Rough figures, taken from calculations and perturbed at random

We ran approximate HSE06 on a nearest-neighbor pair of a Cu_i interstitial and S in place of one O atom in monoclinic HfO2 (remark: S_O–Cu_i(+7) may not be converged; S_O–Cu_i(+6) may not be converged; the host may rearrange around S_O–Cu_i(+7); a level of S_O–Cu_i may be missing) and found that its +7/+6 transition level relative to the CBM (downward) is 4.73 eV.
When a complex of one N atom in place of a host O atom and F on the O sublattice at nearest-neighbour separation in hafnon, HfSiO4 is calculated with approximate HSE06 (remark: the host may rearrange around F_O–N_O(-2)), the position of the 0/-2 level above the VBM is 5.86 eV.